Surrogate-model predictions

baddeleyite-type HfO₂, vacancy-chromium pair (V_O–Crᵢ) | surrogate hybrid DFT (HSE06) | binding energy Eb (energy cost of separating the pair) for V_O• + Crᵢ× -> (V_O-Crᵢ)• 1.4 eV
2H-WS2 (P63/mmc), Nb on W's site next to P on W's site | surrogate hybrid DFT (HSE06) | binding energy Eb (energy cost of separating the pair) for Nb_W′ + P_W× + h⁺ -> (Nb_W-P_W)× 0.1 eV
gallium nitride GaN, arsenic-cadmium pair (As_Ga–Cd_Ga) | surrogate hybrid DFT (HSE06) | binding energy Eb (energy cost of separating the pair) for neutral pair from neutral constituents 2.64 eV
cassiterite (SnO₂), boron-boron pair (B_Sn–B_Sn) | surrogate hybrid DFT (HSE06) | binding energy Eb (energy cost of separating the pair) for B_Sn× + B_Sn× -> (B_Sn-B_Sn)× 1.43 eV
zinc-blende GaAs (F-43m), Li on Ga's site next to Mo on Ga's site | ML-hybrid DFT (HSE06) | binding energy Eb (energy cost of separating the pair) for neutral pair from neutral constituents 1.69 eV
diamond cubic Si (Fd-3m), Se on Si's site next to interstitial Cr | ML-estimated hybrid DFT (HSE06) | binding energy Eb (energy cost of separating the pair) for Fermi energy at mid-gap 0.54 eV
cubic BAs, chlorine-phosphorus pair (Cl_As–P_B) | surrogate hybrid DFT (HSE06) | binding energy Eb (energy cost of separating the pair) for Cl_As× + P_B× -> (Cl_As-P_B)× 1.48 eV
C (Fd3̄m), carbon-nitrogen pair (Cᵢ–Nᵢ) | surrogate hybrid DFT (HSE06) | binding energy Eb (energy cost of separating the pair) for neutral pair from neutral constituents 4.86 eV
bixbyite In₂O₃, beryllium-lithium pair (Be_In–Liᵢ) | surrogate hybrid DFT (HSE06) | binding energy Eb (energy cost of separating the pair) for Fermi energy at the conduction band edge 0.98 eV
fluorite CaF₂, oxygen-nitrogen pair (O_F–Nᵢ) | ML-estimated hybrid DFT (HSE06) | binding energy Eb (energy cost of separating the pair) for O_F• + Nᵢ•• -> (O_F-Nᵢ)••• 0.3 eV
hafnium zirconium oxide HfZrO₄ (Pc), copper-silicon pair (Cu_Hf–Si_Zr), an ordered alloy | ML-estimated hybrid DFT (HSE06) | binding energy Eb (energy cost of separating the pair) for neutral pair from neutral constituents 1.1 eV
2H-MoS₂ (P6₃/mmc), hafnium-carbon pair (Hf_Mo–Cᵢ) | ML-hybrid DFT (HSE06) | binding energy Eb (energy cost of separating the pair) for Hf_Mo′ + Cᵢ• -> (Hf_Mo-Cᵢ)× 2.06 eV